Estimates for ideal, clean interfaces

compound	functional	remark	work of separation [J/m2]
hexagonal TaB<sub>2</sub>(10-11)/bcc Li(110) interface	ML-estimated r2SCAN+rVV10	-	2.21
Fm-3m TiC(100) on Fm-3m VH2(110)	ML-estimated r2SCAN+rVV10	-	2.55
P6/mmm NbAu2(10-10) on Im-3m Ta(100)	ML-estimated r2SCAN+rVV10	-	4.6
hexagonal Nb<sub>3</sub>Se<sub>4</sub>(11-20)/SiO<sub>2</sub>(001) [I-42d] interface	ML-estimated r2SCAN+rVV10	this method failed a lab check: work of separation	1.12
hexagonal Co(0001)/hexagonal SrAg<sub>5</sub>(10-10) interface	ML-estimated r2SCAN+rVV10	-	2.25
bcc Nb(100)/cubic BAs(100) interface	ML-estimated r2SCAN+rVV10	this method failed a lab check: work of separation	4.31
monoclinic Nb<sub>2</sub>Se<sub>3</sub>(10-1)/tetragonal Sr<sub>4</sub>As<sub>2</sub>O(001) interface	ML-estimated r2SCAN+rVV10	this method failed a lab check: work of separation	0.66
tetragonal CuAu(101)/tetragonal WB(112) interface	ML-estimated r2SCAN+rVV10	-	3.03